# Surrogate-model predictions for real and hypothetical materials (not calculations)

Calculations on tetragonal DyCuW₂O₈ (space group P4/m) with ML-r2SCAN, quasi-harmonic to first order yield an average linear CTE at 300 K (r2SCAN) of 9.0 ppm/K. With ML-r2SCAN, quasi-harmonic to first order, we obtain for hexagonal GdPdIn (space group P6̄2m) an average linear CTE at 300 K (r2SCAN) of 13.3 ppm/K. With ML-r2SCAN meta-GGA, we obtain for RaS (space group Fm-3m) an average linear thermal expansion coefficient at 300 K of 14.0 ppm/K. Calculations on orthorhombic TaW₃ (space group Immm) with ML-r2SCAN meta-GGA yield an average linear thermal expansion coefficient at 300 K of 4.5 ppm/K. Calculations on tetragonal Ag₂Au₉In (space group P4/mmm) with ML-r2SCAN, quasi-harmonic to first order yield an average linear CTE at 300 K (r2SCAN) of 18.8 ppm/K. With ML-r2SCAN, quasi-harmonic to first order, we obtain for hexagonal RhGeF₆ (space group P6₃/mcm) an average linear CTE at 300 K (r2SCAN) of 14.8 ppm/K. With ML-r2SCAN meta-GGA, we obtain for orthorhombic Na₂MnPS₄ (space group Pmn2₁) an average linear thermal expansion coefficient at 300 K of 21.4 ppm/K. Calculations on BeGeP2 (space group Immm) with ML-r2SCAN, quasi-harmonic to first order yield an average linear CTE at 300 K (r2SCAN) of 5.4 ppm/K. With ML-r2SCAN meta-GGA, we obtain for rhombohedral Ho₂S₃ (space group R3̄c) an average linear thermal expansion coefficient at 300 K of 6.4 ppm/K. Calculations on orthorhombic Sc₂AuSi₃ (space group Fmmm) with ML-r2SCAN, quasi-harmonic to first order yield an average linear CTE at 300 K (r2SCAN) of 11.3 ppm/K. Calculations on triclinic C₁₄H₆BiClN₂O₄ (space group P1̄) with ML-r2SCAN meta-GGA yield an average linear thermal expansion coefficient at 300 K of 17.9 ppm/K. Calculations on rhombohedral NiZrF₆ (space group R3̄) with ML-r2SCAN+U yield an average linear thermal expansion coefficient at 300 K of 23.9 ppm/K. Calculations on rhombohedral AlBiO₃ (space group R3c) with ML-r2SCAN meta-GGA yield an average linear thermal expansion coefficient at 300 K of 8.8 ppm/K. Calculations on orthorhombic Ba₁₀Mg₅Zn₃Cr₂ (space group Ama2) with ML-r2SCAN, quasi-harmonic to first order yield an average linear CTE at 300 K (r2SCAN) of 20.5 ppm/K. With ML-r2SCAN meta-GGA, we obtain for Ba2IrSi (space group R3m) an average linear thermal expansion coefficient at 300 K of 14.5 ppm/K. Calculations on LaSe2F (space group Pm) with ML-r2SCAN meta-GGA yield an average linear thermal expansion coefficient at 300 K of 13.9 ppm/K. With ML-r2SCAN, quasi-harmonic to first order, we obtain for Sc2Si2N3 (space group C2/m) an average linear CTE at 300 K (r2SCAN) of 6.6 ppm/K. Calculations on MnSi2 (space group P6222) with ML-r2SCAN meta-GGA yield an average linear thermal expansion coefficient at 300 K of 9.1 ppm/K. With ML-r2SCAN+rVV10, quasi-harmonic to first order, we obtain for monoclinic TiNbN₂ (space group C2/m) an average linear CTE at 300 K (r2SCAN) of 6.8 ppm/K. Calculations on orthorhombic CaSi₃O₆ (space group Cmmm) with ML-r2SCAN, quasi-harmonic to first order yield an average linear CTE at 300 K (r2SCAN) of 6.5 ppm/K. Calculations on CdP2 (space group Pna21) with ML-r2SCAN meta-GGA yield an average linear thermal expansion coefficient at 300 K of 6.8 ppm/K. Calculations on rhombohedral Mg₄Ga₂BiIrPd₂ (space group R3̄m) with ML-r2SCAN meta-GGA yield an average linear thermal expansion coefficient at 300 K of 15.8 ppm/K. Calculations on orthorhombic Zr₂Ge₃ (space group Immm) with ML-r2SCAN, quasi-harmonic to first order yield an average linear CTE at 300 K (r2SCAN) of 10.3 ppm/K. Calculations on Li4MgSi2 (space group R-3m) with ML-r2SCAN meta-GGA yield an average linear thermal expansion coefficient at 300 K of 26.9 ppm/K. Calculations on monoclinic LiMgSn (space group P2₁/m) with ML-r2SCAN, quasi-harmonic to first order yield an average linear CTE at 300 K (r2SCAN) of 21.6 ppm/K. With ML-r2SCAN meta-GGA, we obtain for SrPb2O5 (space group C2) an average linear thermal expansion coefficient at 300 K of 9.9 ppm/K. Calculations on PaCoSi2 (space group P4/nmm) with ML-r2SCAN, quasi-harmonic to first order yield an average linear CTE at 300 K (r2SCAN) of 8.7 ppm/K. With ML-r2SCAN+rVV10, we obtain for orthorhombic GaPSe₂S₂ (space group P222) an average linear thermal expansion coefficient at 300 K of 14.2 ppm/K. Calculations on tetragonal Mg₅Si₃ (space group I4/m) with ML-r2SCAN meta-GGA yield an average linear thermal expansion coefficient at 300 K of 16.2 ppm/K. With ML-r2SCAN meta-GGA, we obtain for rhombohedral Na₂SbAsO₆ (space group R3) an average linear thermal expansion coefficient at 300 K of 12.9 ppm/K. Calculations on tetragonal Ti₂N (space group I4₁/amd) with ML-r2SCAN meta-GGA yield an average linear thermal expansion coefficient at 300 K of 5.2 ppm/K. With ML-r2SCAN, quasi-harmonic to first order, we obtain for orthorhombic Na₂SiO₃ (space group Cmc2₁) an average linear CTE at 300 K (r2SCAN) of 15.5 ppm/K.